Rough figures, taken from calculations and perturbed at random

Compound, Symmetry, System, Functional, Result
α-aluminum oxide, -, carbon incorporated on the aluminum sublattice paired with zinc incorporated on the aluminum sublattice, approximate HSE, "pair binding energy (neutral defects, positive = bound) 4.55 eV"
diamond cubic Si, Fd-3m, N on Si's site next to Zn on Si's site, approximate HSE, "pair binding energy (neutral defects, positive = bound) 1.8 eV"
ferroelectric orthorhombic hafnia, -, hydrogen interstitial defect paired with a hydrogen interstitial defect, approximate HSE, "pair binding energy ((Hᵢ–Hᵢ)•• formed from Hᵢ• + Hᵢ•, positive = bound) -0.17 eV"
4H-silicon carbide, "P6₃mc, #186", arsenic incorporated on the silicon sublattice paired with magnesium incorporated on the silicon sublattice, approximate HSE, "pair binding energy (Fermi level at the valence band maximum, positive = bound) -0.03 eV"